Machine-learning estimates, not calculations

{"formula": "monoclinic Pd5B2 (100)/β-Ta2N (10-10) interface", "xc": "ML-estimated r2SCAN+rVV10", "W_sep [J/m²]": 4.15}
{"formula": "Ce (001) in contact with YAlO3 (001)", "xc": "ML-estimated r2SCAN+rVV10", "remark": "this method failed a lab check: a work of adhesion's change between two substrates", "W_sep [J/m²]": 1.94}
{"formula": "Ag (111) in contact with C54-type TiSi2 (010)", "xc": "ML-estimated r2SCAN+rVV10", "remark": "this method has passed no lab check, and failed one on pairs that react", "W_sep [J/m²]": 2.13}
{"formula": "R-3m Ca2AsI(0001) on P21/m PbTi3O7(001)", "xc": "ML-estimated r2SCAN+rVV10", "W_sep [J/m²]": 0.25}
{"formula": "R-3m Bi(01-12) on Im-3 IrSb3(110)", "xc": "ML-estimated r2SCAN+rVV10", "remark": "this method failed a lab check: work of separation", "W_sep [J/m²]": 1.12}
{"formula": "β-Ta2N (10-10)/cubic Cu3VS4 (110) interface", "xc": "ML-estimated r2SCAN+rVV10", "remark": "this method failed a lab check: work of separation", "W_sep [J/m²]": 2.15}
{"formula": "tetragonal Nb5Ge3 (110)/cubic Sc3InN (110) interface", "xc": "ML-estimated r2SCAN+rVV10", "W_sep [J/m²]": 2.5}
{"formula": "cubic MgAu (111)/rutile RuO2 (100) interface", "xc": "ML-estimated r2SCAN+rVV10", "W_sep [J/m²]": 1.94}
{"formula": "monoclinic Nb2Se (100)/cubic ScF3 (110) interface", "xc": "ML-estimated r2SCAN+rVV10", "remark": "this method failed a lab check: work of separation", "W_sep [J/m²]": 0.6}
{"formula": "orthorhombic Pd7Se4 (010)/tetragonal NbAs (103) interface", "xc": "ML-estimated r2SCAN+rVV10", "W_sep [J/m²]": 1.93}
{"formula": "NiAs-type RhTe (10-10)/orthorhombic InGaN2 (100) [wurtzite (11-20)] interface", "xc": "ML-estimated r2SCAN+rVV10", "remark": "this method failed a lab check: work of separation", "W_sep [J/m²]": 0.65}
{"formula": "MAX-phase V2GaC (0001)/cubic YB12 (111) interface", "xc": "ML-estimated r2SCAN+rVV10", "W_sep [J/m²]": 7.67}
{"formula": "I41md NbAs(103) on Cmmm Ta5B6(010)", "xc": "ML-estimated r2SCAN+rVV10", "W_sep [J/m²]": 2.86}
{"formula": "Fm-3m Co(100) on P63/mmc BN(0001)", "xc": "ML-estimated r2SCAN+rVV10", "remark": "this method failed a lab check: work of separation", "W_sep [J/m²]": 0.39}
{"formula": "Pm-3n Mo3Ga(100) on P63/mmc Hf(10-10)", "xc": "ML-estimated r2SCAN+rVV10", "W_sep [J/m²]": 5}
{"formula": "Ag (001) in contact with KCl (110)", "xc": "ML-estimated r2SCAN+rVV10", "remark": "this method failed a lab check: a work of adhesion's change between two substrates", "W_sep [J/m²]": 0.44}
{"formula": "hexagonal Pd2Si (11-21)/cubic ZrMo2 (111) interface", "xc": "ML-estimated r2SCAN+rVV10", "W_sep [J/m²]": 4.42}
{"formula": "P-6m2 LiPd(0001) on Fm-3m Co(100)", "xc": "ML-estimated r2SCAN+rVV10", "W_sep [J/m²]": 3.19}
{"formula": "hexagonal Re (10-10)/hexagonal SrAgP (10-14) interface", "xc": "ML-estimated r2SCAN+rVV10", "remark": "this method failed a lab check: work of separation", "W_sep [J/m²]": 2.36}
{"formula": "hexagonal MoC (10-10)/bcc W (110) interface", "xc": "ML-estimated r2SCAN+rVV10", "W_sep [J/m²]": 6.15}
{"formula": "orthorhombic LaInO3 (100)/rhombohedral NaLuS2 (10-14) interface", "xc": "ML-estimated r2SCAN+rVV10", "W_sep [J/m²]": 1.07}
{"formula": "hexagonal MoC (10-10)/orthorhombic Bi2S3 (100) interface", "xc": "ML-estimated r2SCAN+rVV10", "remark": "this method failed a lab check: work of separation", "W_sep [J/m²]": 0.86}
{"formula": "cubic Fe (111)/monoclinic Ni3Sn4 (001) interface", "xc": "ML-estimated r2SCAN+rVV10", "W_sep [J/m²]": 3.12}
{"formula": "orthorhombic Y4C5 (110)/bcc Mo (110) interface", "xc": "ML-estimated r2SCAN+rVV10", "W_sep [J/m²]": 3.14}